trigonal Ba<sub>3</sub>NiPa<sub>2</sub>O<sub>9</sub> (P-3m1) was studied in ML-DFT (r2SCAN), where its predicted band-gap energy equals 2.66 eV.